Estimated by a model fitted to DFT

We ran ML-estimated r²SCAN+rVV10 on the MgB2 (10−11) (aluminium diboride structure)/V (110) interface (remark: this method has passed no lab check, and failed one on pairs that react) and found that its work of separation is 4.37 J/m2.

We ran ML-estimated r²SCAN+rVV10 on cementite-type Cr3C (010) with a monoclinic Ti8Se3 (20-1) overlayer and found that its work of separation is 5.26 J/m2.

When trigonal Mg4Ta2O9 (0001) with a TaN (10-10) (P-62m) overlayer is calculated with ML-estimated r²SCAN+rVV10 (remark: this method failed a lab check: work of separation), the work of separation is 2.17 J/m2.

When tetragonal LaOF (100) with a trigonal BaMg2As2 (0001) overlayer is calculated with ML-estimated r²SCAN+rVV10, the work of separation is 1.31 J/m2.

When orthorhombic SrGd2O4 (100) with a tetragonal NbAs (101) overlayer is calculated with ML-estimated r²SCAN+rVV10 (remark: this method failed a lab check: work of separation), the work of separation is 1.19 J/m2.

We ran ML-estimated r²SCAN+rVV10 on β-ZrMo2O8 (001) with an antiperovskite Ti3AlN (110) overlayer (remark: this method failed a lab check: work of separation) and found that its work of separation is 4.24 J/m2.

When tetragonal WSi2 (110) with a hexagonal NiSb (10-10) overlayer is calculated with ML-estimated r²SCAN+rVV10, the work of separation is 1.67 J/m2.

When tetragonal PrOCl (001) with an orthorhombic Sr3As4 (110) overlayer is calculated with ML-estimated r²SCAN+rVV10, the work of separation is 0.46 J/m2.

We ran ML-estimated r²SCAN+rVV10 on tetragonal W5Si3 (110) with a L21 Co2MnAl (110) overlayer and found that its work of separation is 4.37 J/m2.

We ran ML-estimated r²SCAN+rVV10 on cubic HfC (100) with a cubic TiRu (110) overlayer and found that its work of separation is 3.32 J/m2.

We ran ML-estimated r²SCAN+rVV10 on Pm-3m FeRh(100) on P213 CoSi(100) and found that its work of separation is 4.16 J/m2.

We ran ML-estimated r²SCAN+rVV10 on MAX-phase Ti2GaN (10-11) with a hexagonal Mg (0001) overlayer and found that its work of separation is 1.84 J/m2.

When CsCl-type ThTe (110) with a fluorite-type NiSi2 (110) overlayer is calculated with ML-estimated r²SCAN+rVV10, the work of separation is 2.33 J/m2.

When I222 Ag2BaSnSe4(001) on Fm-3m NaF(100) is calculated with ML-estimated r²SCAN+rVV10, the work of separation is 0.25 J/m2.

When Pm-3m Ti3AlC(110) on P-6m2 TaN(11-20) is calculated with ML-estimated r²SCAN+rVV10, the work of separation is 4.99 J/m2.

When cubic SiGe (110) with a hexagonal Zr5Ge3 (10-10) overlayer is calculated with ML-estimated r²SCAN+rVV10 (remark: this method failed a lab check: work of separation), the work of separation is 3.25 J/m2.

When cubic ZrN (100) with a cubic BaNbO3 (110) overlayer is calculated with ML-estimated r²SCAN+rVV10, the work of separation is 1.29 J/m2.

We ran ML-estimated r²SCAN+rVV10 on cubic LiCl (100) with a stannite Ag2ZnSnS4 (001) overlayer and found that its work of separation is 0.26 J/m2.

We ran ML-estimated r²SCAN+rVV10 on fcc Pd (100) with an orthorhombic FeAl6 (001) overlayer and found that its work of separation is 5.01 J/m2.

We ran ML-estimated r²SCAN+rVV10 on Cmcm SrSn(010) on Fm-3m Al(111) and found that its work of separation is 0.95 J/m2.

We ran ML-estimated r²SCAN+rVV10 on trigonal CaI2 (0001) with a tetragonal MnAl (201) overlayer (remark: this method failed a lab check: work of separation) and found that its work of separation is 0.32 J/m2.

When the HfO2 (101) (tetragonal zirconia structure)/Be (0001) interface is calculated with ML-estimated r²SCAN+rVV10 (remark: this method failed a lab check: a work of adhesion's change between two substrates), the work of separation is 1.19 J/m2.

We ran ML-estimated r²SCAN+rVV10 on tetragonal ZnGeAs2 (100) with a fcc Cu (111) overlayer (remark: this method failed a lab check: work of separation) and found that its work of separation is 1.75 J/m2.

We ran ML-estimated r²SCAN+rVV10 on hexagonal SrCuAs (0001) with a bcc Cr (111) overlayer (remark: this method failed a lab check: work of separation) and found that its work of separation is 1.7 J/m2.

When rhombohedral RbDyS2 (11-20) with a bcc Nb (110) overlayer is calculated with ML-estimated r²SCAN+rVV10 (remark: this method failed a lab check: work of separation), the work of separation is 1.68 J/m2.

We ran ML-estimated r²SCAN+rVV10 on P-3m1 BaMg2Bi2(0001) on I-42d MgGeAs2(110) and found that its work of separation is 0.72 J/m2.

We ran ML-estimated r²SCAN+rVV10 on Fm-3m Pd(110) on P4/nmm BiOCl(001) (remark: this method failed a lab check: work of separation) and found that its work of separation is 0.82 J/m2.

When cubic LaPt2 (111) with an α-Pa (110) overlayer is calculated with ML-estimated r²SCAN+rVV10, the work of separation is 3.41 J/m2.

When Cmcm TaB(001) on Fm-3m ScSb(100) is calculated with ML-estimated r²SCAN+rVV10, the work of separation is 2.51 J/m2.

When rhombohedral RbHoSe2 (10-11) with a fcc Al (110) overlayer is calculated with ML-estimated r²SCAN+rVV10 (remark: this method failed a lab check: work of separation), the work of separation is 0.58 J/m2.

We ran ML-estimated r²SCAN+rVV10 on anti-ThCr2Si2-type La2BiO2 (101) with a B2 TiRe (110) overlayer and found that its work of separation is 2.14 J/m2.

We ran ML-estimated r²SCAN+rVV10 on cubic CaS (100) with a cubic ZrN (100) overlayer (remark: this method failed a lab check: work of separation) and found that its work of separation is 0.69 J/m2.